Ge1 Nb1 O7 V1 (R-3) by ML-r2SCAN shifted to the HSE06 gap -> birefringence at 589 nm 0.031
MnSn2(BO3)2 (C2/m) by ML-r2SCAN+U+rVV10 shifted to the HSE06 gap -> birefringence at 589 nm 0.33
C28H24O4S4 (Cmmm) by ML-r2SCAN+rVV10 shifted to the HSE06 gap -> birefringence at 589 nm 0.54
F6 Np1 Rb3 (C2/m) by ML-r2SCAN shifted to the HSE06 gap -> birefringence at 589 nm 0.0099